ML estimates for real and hypothetical materials (not simulated directly):

With ML-HSE06, we obtain for Y4NP6 [P4/mnc] a predicted band gap of 0.00 eV.